* BaGe3O4 [P-62c]: ML-r2SCAN meta-GGA lattice contribution to the thermal conductivity at 300 K (directional average, single isotope per element, r2SCAN + BTE) 6.0 W/(m·K)
* non-crystalline SiTiBOx (Si:Ti:B = 59:22:19): ML-r2SCAN+rVV10 (remark: a learned potential made the glass) elastic modulus 55 GPa
* ZnGeO3 [R-3], (01-12) surface: ML-r2SCAN meta-GGA r²SCAN ΔE_ads(C) 4.51 eV
* Ni(001) deposited on LaOBr(001): ML-r2SCAN+rVV10 (remark: this method failed a lab check) ideal work of separation 0.66 J/m^2
* trigonal CaMg2Sb2 [No. 164]: ML-r2SCAN and r2SCAN+rVV10 ε_inf 9.0
* non-crystalline InWAlOx (In:W:Al = 60:24:16): ML-r2SCAN with HSE06's shift (remark: a learned potential made the glass; this method failed a lab check) predicted Tauc gap 3.68 eV
* tetragonal Mg2MnCoGe2 [No. 129], Mg–Ge antisite pair, charge: 0: ML-r2SCAN meta-GGA total energy change on exchanging the positions of two nearby atoms 1.83 eV
* monoclinic Ge12H14Br2CuN2 [No. 14]: ML-r2SCAN+rVV10 m_h 2.77 m_e
* triclinic Na2Cu2Si4O11(010) surface [No. 2], from the bulk band edges: ML-HSE06 hybrid DFT ionization potential 6.78 eV
* amorphous SiO2/HfO2 with an oxide layer of 50% Dy and 50% Rb: ML-r2SCAN meta-GGA (remark: a learned potential made the glass; this method failed a lab check; the HfO2 is largely crystalline) threshold voltage shift ΔV_th -1.199 V
* amorphous Sr48Si48Ta4 oxynitride with 21% N: ML-r2SCAN meta-GGA (remark: a learned potential made the glass) formation energy per atom -2.73 eV per atom
* SrCaSe2 [P4/mmm], (210) surface: ML-r2SCAN+rVV10 ionization potential 4.76 eV